Machine-learning estimates, not calculations

Calculations on Mg at a Hf site beside In on the Hf site in polar orthorhombic HfO2 with ML-HSE06 yield a neutral-state association energy of 0.99 eV.